Approximate values: calculated results with some random noise added.

The value we adopt for the approximate r2SCAN energy of the lowest-lying structure found with net charge +4 and pair distance 4.13 Å, referenced to the closest pair of the V_O-V_O associate in rutile tin dioxide (#136) (remark: v_O–v_O(+4) may not be converged) is 1.4 eV.
Method: approximate r²SCAN+rVV10 with HSE06 band edges; property: n-type Schottky barrier; structure: Ga(010) on CaTiO3(001) (orthorhombic perovskite structure); value: about 0.1 eV.
Result for the As-doped a-Ti0.50Si0.50/Si contact (sample 14, dopant on Si site 1 in plane 2, with 4 Si neighbors), approximate HSE06 + SOC level, energy change on segregation from the bulk: -0.87 eV.
Here the upper limit of the migration energy for three-dimensional diffusion for He migration by the interstitial mechanism in ZrSiO4 (I41/amd, zircon-type, charge 0) is given by approximate r2SCAN as about 0.1 eV.
Our approximate r²SCAN (VASP, on a learned potential's structure, mesh ang: 32) estimate of the average segregation energy per defect for a (10-13) grain boundary in Ru with C in hole 1 is -1.3 eV.
